melt-quenched amorphous Si₀.₅₁Al₀.₄₉O₁.₄₃N₀.₂₁ by ML-r2SCAN (remark: a learned potential made the glass) -> estimated gap with tail states 3.80 eV
melt-quenched amorphous Se₅₇Ge₃₁Sb₁₂ by ML-HSE06 (remark: a learned potential made the glass) -> estimated gap without tail states 1.96 eV
melt-quenched amorphous S₇₁Ge₂₂Si₇ by ML-r2SCAN+D3 (remark: a learned potential made the glass) -> estimated gap without tail states 2.48 eV
amorphous Se95Y5 oxide by ML-HSE06 (remark: a learned potential made the glass) -> estimated gap with tail states 4.23 eV
amorphous As oxynitride with 36% N by ML-r2SCAN (remark: a learned potential made the glass) -> estimated gap with tail states 2.33 eV
amorphous Ge42Te58 by ML-HSE06 (remark: a learned potential made the glass) -> estimated gap without tail states 1.19 eV
amorphous Sb17Se6S77 by ML-HSE06 (remark: a learned potential made the glass) -> estimated gap without tail states 2.18 eV
amorphous Ta42Sb40Mg18 oxide by ML-r2SCAN (remark: a learned potential made the glass) -> estimated gap with tail states 3.29 eV
melt-quenched amorphous Ge₃₆Se₃₁V₂₆As₇ by ML-r2SCAN+D3 (remark: a learned potential made the glass) -> estimated gap without tail states 1.62 eV
amorphous Si86La14 oxide by ML-HSE06 (remark: a learned potential made the glass) -> estimated gap with tail states 5.92 eV
amorphous As83Ti11Mg6 oxide by ML-r2SCAN (remark: a learned potential made the glass) -> estimated gap with tail states 3.10 eV
amorphous Ag19Sb25S56 by ML-r2SCAN+D3 (remark: a learned potential made the glass) -> estimated gap without tail states 1.66 eV
melt-quenched amorphous Al₂O₃-La₂O₃-Ta₂O₅-SiO₂ (molar ratio 57.9:19.6:9.3:13.1) by ML-r2SCAN (remark: a learned potential made the glass) -> estimated gap with tail states 4.17 eV
melt-quenched amorphous Si₀.₅₃Al₀.₄₇O₀.₈₈N₀.₅₉ by ML-HSE06 (remark: a learned potential made the glass) -> estimated gap with tail states 4.36 eV
melt-quenched amorphous MgO-SiO₂-Al₂O₃ (molar ratio 61.8:25.8:12.4) by ML-HSE06 (remark: a learned potential made the glass) -> estimated gap with tail states 5.02 eV
amorphous Si71Al29 oxide by ML-HSE06 (remark: a learned potential made the glass) -> estimated gap with tail states 5.96 eV
amorphous Si55Al29Ti10Y6 oxide by ML-r2SCAN (remark: a learned potential made the glass) -> estimated gap with tail states 3.27 eV
melt-quenched amorphous Se₅₇Sb₂₀As₁₃Ga₁₀ by ML-HSE06 (remark: a learned potential made the glass) -> estimated gap without tail states 2.01 eV
melt-quenched amorphous Se₅₄S₂₆Si₁₆Ga₄ by ML-r2SCAN+D3 (remark: a learned potential made the glass) -> estimated gap without tail states 1.88 eV
amorphous As46Al41La13 oxide by ML-r2SCAN (remark: a learned potential made the glass) -> estimated gap with tail states 3.72 eV
amorphous Ge58Pa33Mg9 oxide by ML-r2SCAN (remark: a learned potential made the glass) -> estimated gap with tail states 3.47 eV
amorphous Se66Ti34 oxide by ML-r2SCAN (remark: a learned potential made the glass) -> estimated gap with tail states 2.75 eV
melt-quenched amorphous SiO₂-SrO-MgO (molar ratio 54:30:16) by ML-r2SCAN (remark: a learned potential made the glass) -> estimated gap with tail states 4.33 eV
melt-quenched amorphous Se₇₈S₁₂As₁₀ by ML-r2SCAN+D3 (remark: a learned potential made the glass) -> estimated gap without tail states 1.67 eV
melt-quenched amorphous As₄₁Ge₂₈Se₁₆Te₁₅ by ML-r2SCAN+D3 (remark: a learned potential made the glass) -> estimated gap without tail states 1.19 eV
melt-quenched amorphous Se₅₈Ge₂₈Sb₈Al₆ by ML-r2SCAN+D3 (remark: a learned potential made the glass) -> estimated gap without tail states 1.69 eV
melt-quenched amorphous SiO₂-doped SrO (24 mol% SiO₂) by ML-HSE06 (remark: a learned potential made the glass) -> estimated gap with tail states 4.42 eV
melt-quenched amorphous Si₀.₉₃Al₀.₀₇O₁.₄₅N₀.₃₄ by ML-HSE06 (remark: a learned potential made the glass) -> estimated gap with tail states 5.06 eV
amorphous Sb78La14Sc8 oxynitride with 18% N by ML-HSE06 (remark: a learned potential made the glass) -> estimated gap with tail states 3.09 eV
melt-quenched amorphous Si₀.₇₈Y₀.₂₂O₁.₅₇N₀.₂₁ by ML-r2SCAN (remark: a learned potential made the glass) -> estimated gap with tail states 3.99 eV
melt-quenched amorphous La₂O₃-SiO₂-MgO (molar ratio 31.6:56.6:11.8) by ML-r2SCAN (remark: a learned potential made the glass) -> estimated gap with tail states 4.49 eV
amorphous Ga43Si15S42 by ML-HSE06 (remark: a learned potential made the glass) -> estimated gap without tail states 2.41 eV